ML-DFT (r2SCAN) predicts that TiSi on amorphous HfO2 (remark: a learned potential made the glass) has a work per unit area to separate the interface without relaxation of 2.34 J/m2.
ML-r2SCAN+rVV10 gives Pd2SrO (space group P-6m2) a formation energy from the elements of -1.14 eV atom⁻¹.
an ML model of a learned potential predicts that amorphous Ge32Si5Te63 has a density of 5.16 g cm⁻³.
ML-DFT (r2SCAN) gives a (111)-oriented surface of monoclinic Fe₁₃Ge₂ (space group C2/m) a surface energy σ of 2.28 J/m2.
ML-DFT (r2SCAN) gives a (021)-oriented surface of monoclinic AlLiP₄SiZn₂ (space group C2) a surface energy σ of 0.88 J/m2.
ML-DFT (r2SCAN) predicts that amorphous In50Zn34Sn16 oxide (remark: a learned potential made the glass) has an ε(0) of 15.3.
ML-HSE06+SOC predicts that AlAs0.75Sb0.25/GaAs0.75Sb0.25 on GaAs(001) (remark: this method failed a lab check) has an E_v(AlAs₀.₇₅Sb₀.₂₅) - E_v(GaAs₀.₇₅Sb₀.₂₅) of -0.48 eV.
ML-r2SCAN+rVV10 predicts that the ZnPSe₃ bilayer (remark: this method failed a lab check) has a work of adhesion (W_ad) of 0.260 J/m2.
ML-hybrid DFT (HSE06) predicts that the (010) surface of TmNbO4 (space group P2/c) (from the bulk band edges) (remark: 4f levels left out) has a valence band maximum below the vacuum level of 8.67 eV.
ML-DFT (r2SCAN) predicts that the Pd–Ag exchange defect in tetragonal Ag₂Au₃Cu₂₁Pd₁₀ (space group I4/mmm) (charge: 0) has a ΔE for site exchange of a nearby atom pair of 0.04 eV.
an ML model of the study of adsorption in HSE06+D4 (starting from r2SCAN's structures) gives a (001)-oriented surface of orthorhombic BFeNi (space group Fmmm) a ΔE_ads(CO) at the HSE06-D4 level of -2.00 eV.
ML-DFT (r2SCAN) gives crystalline MoHfC₂/alumina, with 7 O/nm² at the interface (remark: a learned potential made the glass; this method failed a lab check) a Φ_m,eff of 4.56 eV.
ML-r2SCAN+rVV10, quasi-harmonic to first order gives monoclinic AlAs₃CdSi (space group P2₁) a r2SCAN-calculated average linear thermal expansivity at T = 300 K of 5.5 10⁻⁶/K.
an ML model of a dielectric-dependent hybrid+SOC predicts that the LaAl₀.₅Sc₀.₅O₃/barium titanate interface, pseudomorphic on CaHfO₃(001) (remark: this method failed a lab check) has an E_c(BaTiO₃) - E_c(LaAl₀.₅Sc₀.₅O₃) of -2.91 eV.
ML-DFT (r2SCAN) gives the (101) surface of Mg2FeSn (space group I4/mmm) a work function φ of 3.59 eV.
ML-r2SCAN+rVV10 gives the As–Sb exchange defect in tetragonal ordered AlSb₀.₅As₀.₅ (space group P4̄m2) (charge: 0) a ΔE for site exchange of a nearby atom pair of -0.22 eV.
ML-r2SCAN+rVV10 predicts that tetragonal As₂Be₃SiTe₂ (space group P4̄m2) has a predicted E_gap of 1.13 eV.
ML-RPBE predicts that a (103)-oriented surface of tetragonal Co₅Ga₉Y₂ (space group I4/mmm) has a RPBE ΔE_ads(*H) of -0.47 eV.
ML-r2SCAN+rVV10 predicts that Fe4RuSc8Sn3As16 (space group Pc) has a formation energy from the elements of -0.75 eV atom⁻¹.
ML-DFT (r2SCAN) gives the Ru–W exchange defect in orthorhombic O₈Ru₂TaW (space group Imm2) (charge: 0) a ΔE for site exchange of a nearby atom pair of 0.31 eV.
ML-DFT (r2SCAN) gives a neutral missing oxygen atom (v_O) in cubic Ga₃O₆Tl (space group Ia3̄) (O-rich) a ΔE_f of 2.54 eV.
ML-DFT (r2SCAN) predicts that Sn in an hcp Co matrix (T = 800 K) has a Gibbs free energy of grain boundary segregation of -0.55 eV.
ML-r2SCAN+rVV10 with HSE06 band edges predicts that Ir₃Si (001) on top of gadolinium tantalate (001) (remark: this method failed a lab check; 4f levels left out) has an n-type Schottky barrier height of 1.97 eV.
ML-HSE06+SOC gives ZnS0.125Te0.875/AlSb on InP(001) (remark: this method failed a lab check) an E_v(ZnS₀.₁₂₅Te₀.₈₇₅) - E_v(AlSb) of -0.57 eV.